Machine-learning estimates, not calculations

[ML-DFT-r2SCAN] 4H-SiC, sulfur–vacancy pair moving on the carbon sublattice, q = +2: migration barrier = 4.67 eV